Estimated by a model fitted to DFT

Q: What does surrogate r²SCAN+rVV10 give for an YB2(10-11)/NiB(010) stack?
A: The work of separation is 2.8 J/m².

Q: What does surrogate r²SCAN+rVV10 give for an ErMg(111)/Ni(111) stack?
A: The work of separation is 3.3 J/m².

Task: estimate the surrogate r²SCAN+rVV10 result for Fm-3m NaBr(110) on P21/c SrBiO3(011).
Answer: work of separation 0.5 J/m²

Q: What does surrogate r²SCAN+rVV10 give for a TaNi2(110)/Ni3N(0001) stack?
A: The work of separation is 5.3 J/m².